Approximate values: calculated results with some random noise added.

For a system consisting of the carbon impurity in an open-volume site of an amorphous Ti$_{0.33}$Si$_{0.67}$ contact film on silicon (site 3, empty coordination shell, sample 4), the approximate r2SCAN (VASP, relaxed) energy change on segregation from the bulk is -0.1 eV.
For In for Si in plane 1 (site 1, with 2 Ti and 3 Si as neighbours) at a contact of amorphous Ti0.50Si0.50 on Si, wide sample 1, the energy change on segregation from the bulk expected from approximate r2SCAN (VASP, unrelaxed, spin orbit: False) is -0.63 eV.
Within approximate r2SCAN (Ansatz, on VASP's structure), the energy change on segregation from the bulk for P_Si at the a-Ti$_{0.50}$(Si,Ge)0.50/Si$_{0.5}$Ge$_{0.5}$ contact (sample 12, plane 3, site 1, neighbours: 2 Ge, 2 Si) comes to -0.77 eV.
For the energy change on segregation from the bulk of Sb_Ge in the amorphous layer of the a-Ti$_{0.33}$(Si,Ge)0.67/Si$_{0.5}$Ge$_{0.5}$ contact (sample 1, site 3, neighbors: 2 Ti + 3 Ge), approximate r2SCAN (VASP, relaxed) yields about -0.80 eV.
What does approximate r2SCAN (VASP, relaxed) give for the energy change on segregation from the bulk of substitutional Sn on Si site 5 (6 Ti and 2 Si neighbors) in the film of the amorphous Ti$_{0.50}$Si$_{0.50}$/Si contact (sample 7)? -0.31 eV.
Applied to Al for Si in plane 2 (site 1, with 1 Ti and 4 Si as neighbours) at a contact of amorphous Ti0.50Si0.50 on Si, sample 7, approximate HSE06 + spin-orbit coupling gives the energy change on segregation from the bulk as -0.96 eV.
What does approximate r2SCAN (Ansatz, unrelaxed, k points: 4) give for the energy change on segregation from the bulk of B substituting for Ge in plane 4 (site 3, 2 Ge and 2 Si neighbors) at the a-Ti$_{0.50}$(Si,Ge)0.50/Si$_{0.5}$Ge$_{0.5}$ interface, sample 1? -0.26 eV.
We consider wide sample 9 of an amorphous Ti$_{0.50}$(Si,Ge)0.50 contact on Si$_{0.5}$Ge$_{0.5}$ with B-for-Ge substitution at site 5 (plane 1, 4 Ti and 2 Ge in the first coordination shell), for which the approximate HSE06 (Ansatz, unrelaxed) energy change on segregation from the bulk is about -0.56 eV.
Within the approximate r2SCAN (VASP, relaxed, k points: 4) approximation, the energy change on segregation from the bulk for B for Si in plane 1 (site 1, with 4 Si as neighbours) at a contact of amorphous Ni0.50Si0.50 on Si, sample 3 takes the value -0.54 eV.
Approximate HSE06 + spin-orbit coupling puts the energy change on segregation from the bulk for Ga for Si in plane 5 (site 1, with 1 Ge and 3 Si as neighbours) at a contact of amorphous Ti0.33(Si,Ge)0.67 on Si0.5Ge0.5, sample 4 at -0.38 eV.
System: substitutional P on Si site 2 (5 Ti and 2 Si neighbors) in the film of the amorphous Ti$_{0.50}$Si$_{0.50}$/Si contact (sample 23); functional: approximate HSE06 + spin-orbit coupling; energy change on segregation from the bulk: -1.5 eV.
The short answer is that the approximate r2SCAN (VASP, relaxed) energy change on segregation from the bulk for substitutional Se on Si site 3 (4 Ti and 1 Si neighbors) in the film of the amorphous Ti$_{0.50}$Si$_{0.50}$/Si contact (sample 10) is about -2.36 eV.
For sample 26 of silicon contacted by amorphous Ti$_{0.50}$Si$_{0.50}$ with the Si atom at site 2 of plane 2 (adjacent to 1 Ti and 4 Si) replaced by S, the approximate r2SCAN (VASP, relaxed) energy change on segregation from the bulk is about -1.66 eV.
